At the ML-RPBE level, BiAuSb₂ (100) in C2/m shows a N adsorption energy (RPBE) of 1.63 eV.
At the ML-RPBE level, PtCaSi (100) in I4₁md shows an OOH adsorption energy using the revised PBE functional of Hammer, Hansen and Nørskov of 1.88 eV.
According to ML-r²SCAN, the (210) surface of LiPtBi in F-43m has a surface energy σ of 0.71 J/m^2.
At the ML-r2SCAN on a learned potential's paths level, interstitial Li (Liᵢ) diffusion in V₆Mn₃LiNa₂N₃ in Pm (path: the easiest) shows a barrier height for migration of 0.33 eV.
At the ML-r²SCAN level, TlBe₂Si₂N₅ (101) in C2 shows an ionization energy of 5.46 eV.
According to ML-HSE06 with spin–orbit coupling, Zn0.625Cd0.375Se/In0.4375Al0.3125Ga0.25P on GaAs(001) (remark: this method failed a lab check) has a valence band offset of Zn₀.₆₂₅Cd₀.₃₇₅Se with respect to In₀.₄₃₇₅Al₀.₃₁₂₅Ga₀.₂₅P of -0.13 eV.
According to ML-r2SCAN+rVV10, the LiCl (110)–In (101) interface (remark: this method failed a lab check) has a W_sep of 0.30 J/m^2.
At the ML-r2SCAN+rVV10 with HSE06 band edges level, a P6₃/mmc V₂AlC (0001)/P4₂/nmc ZrO₂ (101) stack (remark: this method failed a lab check) shows a Schottky barrier Φ_n of 1.19 eV.